Note: every value here is a machine-learned estimate of the named method's result; none was calculated or measured. Some random noise has been added.

Estimated HSE06 hybrid DFT puts the sequential binding energy (energy with which the preformed neutral cluster holds one further neutral interstitial) for diamond-cubic Ge (Fd-3m) containing Co at an interstitial site attached to the vacancy-dopant cluster Ga2V at about 3.00 eV.
For the Clᵢ–O_Si center in silicon-I, we find the estimated HSE06 hybrid DFT pairing energy for neutral pair from neutral constituents (> 0 is attractive) to be 2.8 eV.
Method: estimated HSE06 hybrid DFT; property: binding energy of the complex for neutral pair from neutral constituents (energy released on pairing); structure: the (Zr_Si–Ta_Ge) defect complex in zincblende SiGe (modeled as an ordered alloy); value: 2.6 eV.
Within estimated HSE06 hybrid DFT, the complex binding energy (neutral pair from neutral constituents, positive = bound) for the W–Mn complex (W(Si)–Mnᵢ) in Si (silicon) comes to about 2.0 eV.
For Ru_Si–Y_Si in zinc-blende Si0.5Ge0.5 (ordered alloy), estimated HSE06 hybrid DFT gives the association energy (energy released on pairing) for neutral defects as 0.3 eV.
Estimated HSE06 hybrid DFT | the zirconium–lithium complex (ZrSi–LiGe) in zinc-blende Si0.5Ge0.5 (No. 216, compositionally ordered alloy) | binding energy for neutral defects (positive if bound) | 2.79 eV
As for Si containing the S interstitial attached to the Se4V complex, the neutral-interstitial binding energy with estimated HSE06 hybrid DFT comes out at 1.2 eV.
We report the estimated HSE06 hybrid DFT interstitial trapping energy for the defect in silicon made by adding a single Pt interstitial to a complex of one vacancy and one Se on adjoining lattice sites (remark: all defects neutral) as about 4.0 eV.
With the estimated HSE06 hybrid DFT functional, the trapping energy (energy released when the neutral cluster binds one more neutral interstitial) for an interstitial Mn atom attached to a vacant site bordered by three Be in substitutional positions in diamond-cubic Ge (Fd-3m) works out to 2.1 eV.
For reference, the estimated HSE06 hybrid DFT capture energy (drop in energy on adding one neutral interstitial to the neutral cluster) for the N_i defect attached to the vacancy-centred Bi4V cluster in diamond-cubic Ge is about 0.8 eV.
The entry for the vacancy-dopant cluster SnAl3V in elemental silicon-I records the estimated HSE06 hybrid DFT total binding energy (energy released on assembling the neutral cluster from isolated neutral defects) as 4.3 eV.
